# Output of a DFT surrogate for known or invented materials

When the Si (001)–TiCu2Al interface, with interfacial Be is calculated with ML-r²SCAN with HSE06 band edges (remark: this method failed a lab check), the Φ_Bn is 0.3 eV.